Machine-learning estimates, not calculations

compound & symmetry & case & functional & remark & result \\
\hline
θ-aluminium oxide & C2/m & complex formed by cadmium at the aluminum position and boron at the aluminum position & ML-predicted HSE06 hybrid DFT & - & E$_b$ (positive = bound) for (B$_\text{Al}$-Cd$_\text{Al}$)$^{+}$ from B$_\text{Al}^{+}$ + Cd$_\text{Al}^{0}$ 0.56 eV \\
β-trisilicon tetranitride & - & complex formed by zirconium at the silicon position and boron at the silicon position & ML-predicted HSE06 hybrid DFT & - & E$_b$ (positive = bound) for neutral defects 0.45 eV \\
rhombohedral lanthanum aluminum oxide & R-3c & arsenic hopping between interstitial positions, +5 charge state & ML-r2SCAN meta-GGA & - & migration barrier 2.68 eV \\
4H-carborundum & P6$_3$mc & complex formed by antimony at the carbon position and chlorine at the carbon position & estimated HSE06 hybrid DFT & shallow levels aren't counted & E(0/-) - E$_{VBM}$ 3.13 eV \\
sinoite (disilicon dinitride oxide) & - & complex formed by a hydrogen interstitial and a chlorine interstitial & ML-estimated HSE06 hybrid DFT & - & E$_b$ (positive = bound) for neutral defects 3.91 eV \\
m-zirconium oxide & - & complex formed by a carbon interstitial and iron at the zirconium position & estimated HSE06 hybrid DFT & - & E$_b$ (positive = bound) for (Fe$_\text{Zr}$-C$_\text{i}$)$^{2-}$ from Fe$_\text{Zr}^{2-}$ + C$_\text{i}^{0}$ 1.12 eV \\
bixbyite indium sesquioxide & Ia-3 & complex formed by strontium at the indium position and nitrogen at the oxygen position & ML-estimated HSE06 hybrid DFT & - & E$_b$ (positive = bound) for (N$_\text{O}$-Sr$_\text{In}$)$^{+}$ from N$_\text{O}^{2+}$ + Sr$_\text{In}^{-}$ 1.27 eV \\
monoclinic hafnium dioxide & - & complex formed by a cobalt interstitial and titanium at the hafnium position & ML-HSE06 hybrid DFT & - & E$_b$ (positive = bound) for Fermi level at the host's own trapped hole's level 0.28 eV \\
diamond-cubic Ge & Fd-3m & Al on Ge's site next to Cl on Ge's site & ML-HSE06 hybrid DFT & - & E$_b$ (positive = bound) for (Al$_\text{Ge}$-Cl$_\text{Ge}$)$^{+}$ from Al$_\text{Ge}^{-}$ + Cl$_\text{Ge}^{2+}$ 1.35 eV \\
indium gallium zinc oxide & P2/m & complex formed by indium on the zinc site and aluminum at the gallium position, an ordered alloy & ML-HSE06 hybrid DFT & - & E$_b$ (positive = bound) for Fermi energy at mid-gap 0.03 eV \\
hafnium zirconate & Pc & complex formed by a copper interstitial and a missing zirconium atom, an ordered alloy & ML-predicted HSE06 hybrid DFT & - & E$_b$ (positive = bound) for Fermi level at the host's own trapped hole's level 1.67 eV \\
anatase (titania) & - & complex formed by a carbon interstitial and tellurium at the oxygen position & ML-HSE06 hybrid DFT & - & E$_b$ (positive = bound) for (Te$_\text{O}$-C$_\text{i}$)$^{8+}$ from Te$_\text{O}^{4+}$ + C$_\text{i}^{4+}$ -1.47 eV \\
β-gallia & C2/m & palladium hopping between interstitial positions, neutral & ML-estimated r2SCAN meta-GGA & - & migration barrier 0.33 eV \\
2H-WSe2 & P63/mmc & interstitial Co next to interstitial H & ML-estimated HSE06 hybrid DFT & - & E$_b$ (positive = bound) for neutral defects 0.53 eV \\
alpha-quartz SiO2 & P3221 & As on O's site next to Ca on Si's site & surrogate HSE06 hybrid DFT & shallow levels aren't counted & E(-/2-) - E$_{VBM}$ 5.71 eV \\
cubic BAs & F-43m & K on B's site next to Ta on B's site & surrogate HSE06 hybrid DFT & - & E$_b$ (positive = bound) for (K$_\text{B}$-Ta$_\text{B}$)$^{2+}$ from K$_\text{B}^{0}$ + Ta$_\text{B}^{2+}$ 0.61 eV \\
bixbyite yttrium(III) oxide & Ia-3 & aluminum hopping between interstitial positions, -1 charge state & ML-predicted r2SCAN meta-GGA & - & migration barrier 1.49 eV \\
elemental silicon & - & complex formed by a substitutional zinc impurity and a substitutional gold impurity & ML-estimated HSE06 hybrid DFT & - & E$_b$ (positive = bound) for (Au$_\text{Si}$-Zn$_\text{Si}$)$^{-}$ from Au$_\text{Si}^{0}$ + Zn$_\text{Si}^{-}$ 1.61 eV \\
tetragonal strontium titanium oxide & I4/mcm & complex formed by a missing titanium atom and gallium at the strontium position & ML-estimated HSE06 hybrid DFT & shallow levels aren't counted & E(+/3-) - E$_{VBM}$ 1.19 eV \\
diamond (carbon) & - & complex formed by interstitial carbon and a substitutional oxygen impurity & estimated HSE06 hybrid DFT & shallow levels aren't counted & E$_{CBM}$ - E(-/2-) 0.17 eV \\
CuAu-I ordered InGaAs$_2$ & - & complex formed by lanthanum at the indium position and arsenic on the gallium site, an ordered alloy & ML-HSE06 hybrid DFT & - & E$_b$ (positive = bound) for Fermi energy at the valence band edge 0.12 eV \\
zinc-blende GaAs & F-43m & As on Ga's site next to K on Ga's site & ML-predicted HSE06 hybrid DFT & shallow levels aren't counted & E(-/2-) - E$_{VBM}$ 1.31 eV \\
molybdenite (molybdenum(IV) sulfide) & P6$_3$/mmc & complex formed by tungsten at the molybdenum position and phosphorus at the molybdenum position & surrogate HSE06 hybrid DFT & shallow levels aren't counted & E(0/-) - E$_{VBM}$ 0.28 eV \\
zinc blende SiGe & - & complex formed by magnesium at the germanium position and indium at the silicon position, an ordered alloy & surrogate HSE06 hybrid DFT & - & E$_b$ (positive = bound) for neutral defects 0.82 eV \\
gallium(III) nitride & - & complex formed by a missing gallium atom and sulfur at the nitrogen position & ML-predicted HSE06 hybrid DFT & - & E$_b$ (positive = bound) for (S$_\text{N}$-v$_\text{Ga}$)$^{0}$ from S$_\text{N}^{+}$ + v$_\text{Ga}^{-}$ 2.24 eV \\
zinc(II) oxide & - & nitrogen hopping between interstitial positions, -3 charge state & ML-estimated r2SCAN meta-GGA & - & migration barrier 1.69 eV \\
hafnon (hafnium orthosilicate) & - & complex formed by scandium at the silicon position and barium at the hafnium position & estimated HSE06 hybrid DFT & shallow levels aren't counted & E(2+/+) - E$_{VBM}$ 0.25 eV \\